Task: estimate the ML-r²SCAN result for C1 La2 Sn1 Sr1 in P4/mmm, No. 123.
Answer: plasma energy 1.4 eV

Q: What does ML-r²SCAN give for CaSbF5 in P-1?
A: The shear modulus is 16 GPa.

Task: estimate the ML-r²SCAN result for Sc3O2Se2 in P63/mmc.
Answer: formation energy per atom -2.8 eV per atom

Q: What does ML-r²SCAN give for Mo1 Ta1 in Pmma, No. 51?
A: The ρ(300 K) is 8 micro-ohm cm.

Q: What does ML-r2SCAN with HSE06 band edges give for Mg on La's site in LaMgZnNbN4 in I-4 (remark: further charges may be stable)?
A: The charge-state transition level (0/−) referenced to the VBM is 0.3 eV.

Q: What does an ML model of a dielectric-dependent hybrid with spin–orbit coupling give for the interface of β-Al$_{0.5}$In$_{0.5}$GaO$_3$ with β-(Al$_{0.25}$Ga$_{0.75}$)$_2$O$_3$ grown on β-Al$_{1.25}$In$_{0.25}$Ga$_{0.5}$O$_3$(010) (remark: this method failed a lab check)?
A: The valence band offset E$_v$(β-Al$_{0.5}$In$_{0.5}$GaO$_3$) − E$_v$(β-Al$_{0.5}$Ga$_{1.5}$O$_3$) is 0.2 eV.

Q: What does ML-r2SCAN with HSE06 band edges give for Si vacancy in Ag2MgSiSe4 in I-4 (remark: further charges may be stable)?
A: The charge-state transition level (+/0) referenced to the VBM is 0.8 eV.

Task: estimate the ML-r²SCAN result for amorphous AlSiZrO$_x$N$_y$ (Al:Si:Zr = 59:22:19, O:N = 53:47) (remark: a learned potential made the glass).
Answer: DC dielectric constant 12